# Learned estimates of DFT results (not simulated directly)

We ran ML-r²SCAN with HSE06's shift on Sn88Ge4As8 metallic glass (at.%) (remark: a learned potential made the glass; this method failed a lab check) and found that its predicted optical band gap Eg from the Tauc plot is 0.33 eV.
When amorphous Si12Ge4Te84 is calculated with ML-r²SCAN with HSE06's shift (remark: a learned potential made the glass; this method failed a lab check), the predicted optical band gap Eg from the Tauc plot is 0.68 eV.
We ran ML-r²SCAN with HSE06's shift on amorphous Nb51Bi22Zn19La8 oxide (remark: a learned potential made the glass; this method failed a lab check) and found that its predicted optical band gap Eg from the Tauc plot is 3.97 eV.
When a-(SrO)0.81(SiO2)0.19 is calculated with ML-r²SCAN with HSE06's shift (remark: a learned potential made the glass; this method failed a lab check), the predicted optical band gap Eg from the Tauc plot is 4.38 eV.
We ran ML-r²SCAN with HSE06's shift on a-(TiO2)0.59(MgO)0.41 (remark: a learned potential made the glass; this method failed a lab check) and found that its predicted optical band gap Eg from the Tauc plot is 4.25 eV.
When a-Ta0.58Al0.42O1.898N0.121 is calculated with ML-r²SCAN with HSE06's shift (remark: a learned potential made the glass; this method failed a lab check), the predicted optical band gap Eg from the Tauc plot is 4.42 eV.
We ran ML-r²SCAN with HSE06's shift on a-Ge7As86Sb7 (at.%) (remark: a learned potential made the glass; this method failed a lab check) and found that its predicted optical band gap Eg from the Tauc plot is 0.79 eV.
We ran ML-r²SCAN with HSE06's shift on a-(SiO2)0.72(HfO2)0.22(CaO)0.06 (remark: a learned potential made the glass; this method failed a lab check) and found that its predicted optical band gap Eg from the Tauc plot is 6.38 eV.
We ran ML-r²SCAN with HSE06's shift on a-(HfO2)0.731(TiO2)0.254(Nb2O5)0.015 (remark: a learned potential made the glass; this method failed a lab check) and found that its predicted optical band gap Eg from the Tauc plot is 4.28 eV.
We ran ML-r²SCAN with HSE06's shift on a-Y62Sb15Se23 (at.%) (remark: a learned potential made the glass; this method failed a lab check) and found that its predicted optical band gap Eg from the Tauc plot is 2.40 eV.
When amorphous Ge24Sb9Sn34Te33 is calculated with ML-r²SCAN with HSE06's shift (remark: a learned potential made the glass; this method failed a lab check), the predicted optical band gap Eg from the Tauc plot is 0.27 eV.
When a-(TeO2)0.87(Nb2O5)0.13 is calculated with ML-r²SCAN with HSE06's shift (remark: a learned potential made the glass; this method failed a lab check), the predicted optical band gap Eg from the Tauc plot is 3.55 eV.
We ran ML-r²SCAN with HSE06's shift on a-Si0.78La0.22O1.15N0.493 (remark: a learned potential made the glass; this method failed a lab check) and found that its predicted optical band gap Eg from the Tauc plot is 5.11 eV.
We ran ML-r²SCAN with HSE06's shift on amorphous Ta66Mo34 oxide (remark: a learned potential made the glass; this method failed a lab check) and found that its predicted optical band gap Eg from the Tauc plot is 4.10 eV.
When amorphous Si76Ni18Ti6 oxide is calculated with ML-r²SCAN with HSE06's shift (remark: a learned potential made the glass; this method failed a lab check), the predicted optical band gap Eg from the Tauc plot is 4.90 eV.
When a-(SiO2)0.785(HfO2)0.11(Al2O3)0.055(B2O3)0.05 is calculated with ML-r²SCAN with HSE06's shift (remark: a learned potential made the glass; this method failed a lab check), the predicted optical band gap Eg from the Tauc plot is 6.55 eV.